Surrogate-model predictions for real and hypothetical materials.

Formula & Space group & Functional & Shear modulus G [GPa] \\
\hline
monoclinic Sc3O4(OH)·2H2O & Cc & ML-r2SCAN+U+rVV10 & 45 \\
trigonal BaRaBe18Pb3 & P-3m1 & ML-DFT-r2SCAN & 44 \\
YPdAl3 & Pnma & ML-DFT-r2SCAN & 55 \\
SnHCl3 & P-1 & ML-r2SCAN+rVV10 & 5 \\
triclinic FeCr3(VO4)6 & P1 & ML-r2SCAN+U & 29 \\
orthorhombic NbCo47Ga16 & Fmm2 & ML-DFT-r2SCAN & 76 \\
tetragonal Sr6Co6MoPd5W & I4mm & ML-DFT-r2SCAN & 27 \\
orthorhombic Sc4TaMn3N8 & Imm2 & ML-DFT-r2SCAN & 134 \\
trigonal Pt2BeSn & P312 & ML-DFT-r2SCAN & 50 \\
orthorhombic Al2SiSe & Pna2_1 & ML-r2SCAN+rVV10 & 34 \\
tetragonal Na2PbP2O7 & P-42_1m & ML-r2SCAN+U+rVV10 & 26 \\
triclinic Ba8Sn2Ga & P-1 & ML-DFT-r2SCAN & 9 \\
La6Y3In2PbC3 & R-3m & ML-r2SCAN+rVV10 & 37 \\
triclinic LaHg & P-1 & ML-r2SCAN+rVV10 & 17 \\
TaCu3Ir4Sb4 & P-43m & ML-DFT-r2SCAN & 45 \\
orthorhombic Ti8Ir7Al15 & Imm2 & ML-DFT-r2SCAN & 94 \\